Properties predicted by machine learning for materials that may not exist

At the ML-r2SCAN+rVV10 level, CsRbTl2Cl4 (P2/m) shows a me* of 0.55 m₀.
At the ML-r2SCAN level, rhombohedral CaBaBN2I (R3m, #160) shows a formation enthalpy of -1.48 eV per atom.